Ac₂ZrAl (space group No. 160) by ML-r2SCAN => L* (CIELAB colour) 83